# Predictions of a model fitted to DFT for known or invented materials (not first-principles results)

In0.375Ga0.625As0.875Sb0.125/GaAs0.6875Sb0.3125 interface, pseudomorphic on InP(001) by ML-HSE06 + SOC (remark: this method failed a lab check) -> Ev(In0.375Ga0.625As0.875Sb0.125) - Ev(GaAs0.6875Sb0.3125) -0.2 eV